Estimates, from a fitted model

For each compound: ML-estimated T_m [kelvins]; ML-estimated volume per atom [Å³]
Li5Ga2: 760, 16.15
Si2H2Se3: 450, 23.0
F9Ru8Y26: 1500, 22.0
Ni2TlGe: 1000, 15.45
GdO4: 1300, 12.92
SmInS3: 1400, 22.0
Ba2Mo2AsO4F5: 1200, 15.67
ZrWBr6O8: 690, 20.7